At the ML-r2SCAN+U+rVV10 level, a (2-10) slab of triclinic Tl2Co(H2P2O7)2·2H2O (P-1) shows a surface formation energy of 0.31 J/m2.
According to ML-RPBE, a (11-21) slab of hexagonal AuFe6Sn6 intermetallic (P6/mmm) has a DFT-RPBE adsorption energy E_ads of O of -0.06 eV.
At the ML-r2SCAN+rVV10 with HSE06 band edges level, P4/mmm FePt(001) on Pbam PbZrO3(001) (remark: this method failed a lab check) shows a ΦBn of 0.48 eV.
At the ML-r2SCAN meta-GGA level, a trichromium silicide/AlGaAs2(110) stack shows an interface energy of 2.14 J/m2.
At the ML-r2SCAN meta-GGA level, amorphous La58As39Y3 oxide (remark: a learned potential made the glass) shows an estimated band gap (tail states included) of 3.91 eV.
At the ML-r2SCAN meta-GGA level, a-TaAlTeOx (Ta:Al:Te = 43:41:16) (remark: a learned potential made the glass) shows an energy of formation per atom of -2.77 eV atom⁻¹.
At the ML-r2SCAN meta-GGA level, cubic strontium iron hydride Sr2FeH6 (Fm-3m) shows a static k value of 9.4.
At the ML-r2SCAN+rVV10 level, orthorhombic Cs3I4NO3Pb (Pnma) shows an effective mass of holes of 3.9 m₀.
At the ML-r2SCAN, quasi-harmonic to first order level, Sc2TiO5 (C2/c) shows a r²SCAN orientation-averaged coefficient of linear thermal expansion at 300 K of 6.8 10⁻⁶/K.
At the ML-r2SCAN meta-GGA level, the amorphous SiO2/HfO2 interface modified by an oxide layer of 75 at.% Tl and 25 at.% Al on a cation basis (remark: a learned potential made the glass; this method failed a lab check; the HfO2 is largely crystalline) shows a Vt shift of -1.035 V.
According to ML-DD-r2SCANH with spin-orbit coupling, monoclinic lanthanum orthoniobate (LaNbO4) (C2/c) has an estimated E_gap of 6.23 eV.
At the ML-r2SCAN+rVV10 with HSE06 band edges level, the hexagonal perovskite Ba5Ta4O15(0001)/monoclinic arsenic triselenide (010) interface shows a VBM of Ba5Ta4O15 relative to As2Se3 of -0.77 eV.
According to ML-r2SCAN+rVV10, a (121) slab of tetragonal scandium titanium germanide ScTi2Ge (P42/n) has a surface formation energy of 1.89 J/m2.
According to ML-r2SCAN with HSE06 band edges, Ir on the Dy site in hexagonal dysprosium oxide (remark: further charges may be stable; 4f levels left out) has a (+1/0) thermodynamic transition level above the valence band edge of 1.77 eV.
According to ML-r2SCAN meta-GGA, orthorhombic ScBi3 intermetallic (Cmcm) has a bulk modulus B of 50.1 GPa.
At the ML-r2SCAN+rVV10 level, zinc(0001) in contact with zinc oxide (10−10) (remark: this method failed a lab check) shows an interfacial work of separation of 1.07 J/m2.
According to ML-r2SCAN meta-GGA, tetragonal Br2Fe5I3O30Pb5 (P-4m2) has a clamped-ion permittivity ε∞ computed with the r2SCAN functional of 5.55.
At the ML-r2SCAN+rVV10 level, a film of orthorhombic Hf3AlN(010) on orthorhombic ruthenium diarsenide (001) (remark: this method failed a lab check) shows an interfacial work of separation of 4.52 J/m2.
At the ML-r2SCAN+rVV10 level, a-ZrYOx (Zr:Y = 53:47) (remark: a learned potential made the glass) shows a mass density of 5.36 g/cm^3.
According to ML-r2SCAN+rVV10, titanium nitride (001) in contact with PtCoO2(11−20) (remark: this method failed a lab check) has an interfacial work of separation of 2.42 J/m2.
At the ML-r2SCAN+rVV10, quasi-harmonic to first order level, tetragonal lithium gallium diselenide (LiGaSe2) (I-42d) shows a r²SCAN orientation-averaged coefficient of linear thermal expansion at 300 K of 10.5 10⁻⁶/K.
At the ML-r2SCAN meta-GGA level, tetragonal CN5Ni2Sr3Ti2 (P-4m2) shows an estimated E_gap of 0.00 eV.
According to ML-r2SCAN with hybrid band edges, amorphous Ta0.9Nd0.1O2.4 on GaN (remark: a learned potential made the glass; this method failed a lab check; 4f levels left out) has a conduction-band offset ΔEc (Ta0.9Nd0.1O2.4 minus GaN) of 1.36 eV.
At the ML-r2SCAN+U and HSE06 level, monoclinic O24SiTi11 (C2) shows a static k value of 55.2.
According to ML-HSE06 hybrid DFT, a (100) slab of orthorhombic thallium fluoride TlF2 (Pnna) (from the bulk band edges) has an ionization potential of 7.78 eV.
According to ML-r2SCAN+rVV10, amorphous P46Si45Na9 oxide (remark: a learned potential made the glass) has a ΔE_form of -2.59 eV atom⁻¹.
According to ML-r2SCAN+rVV10 with HSE06 band edges, P63/mmc Ti2AlC(0001) on I4/mmm Ba3In2O6(001) (remark: this method failed a lab check) has a ΦBn of -0.39 eV.
At the ML-r2SCAN meta-GGA level, tetragonal Ti2Co2Au intermetallic (P4/mbm) shows a ħω_p of 2.87 eV.
At the ML-r2SCAN+U level, the (10-1) surface of Mn3SnO8 (P2) (from the bulk band edges) shows an ionization potential of 7.63 eV.
According to an ML model of the study of adsorption in HSE06 (starting from r2SCAN's structures), a (1-12) slab of triclinic Hf2NiPdTi2Zn4 (P-1) has a CO adsorption energy (HSE06) of -2.47 eV.
At the ML-HSE06+SOC level, the AlGaSb (Al content 62.5%)/Zn0.125Mg0.875S0.3125Se0.6875 heterojunction on a (001) InP substrate (remark: this method failed a lab check) shows a VBM of Al0.625Ga0.375Sb relative to Zn0.125Mg0.875S0.3125Se0.6875 of 2.47 eV.
At the ML-r2SCAN meta-GGA level, rhombohedral praseodymium orthogallate (PrGaO3) (R-3c) shows a static k value of 29.6.